Output of a DFT surrogate for possibly hypothetical materials

bilayer CaBr2 was studied in ML-r2SCAN+rVV10 (remark: this method failed a lab check), where its interfacial work of separation equals 0.17 J/m2. bilayer CrBr3 was studied in ML-r2SCAN+rVV10 (remark: this method failed a lab check), where its interfacial work of separation equals 0.20 J/m2. bilayer La2Te2S was studied in ML-r2SCAN+rVV10 (remark: this method failed a lab check), where its interfacial work of separation equals 0.29 J/m2. two-layer ThTe2Br2 was studied in ML-r2SCAN+rVV10 (remark: this method failed a lab check), where its interfacial work of separation equals 0.23 J/m2.